Learned estimates of DFT results for known or invented materials (not calculations):

CaTa4O11(10-12) (P6322) deposited on SiO2(10-10) (P3221) was studied in ML-r²SCAN+rVV10 with HSE06 band edges, where its valence offset (film less substrate) equals 1.15 eV.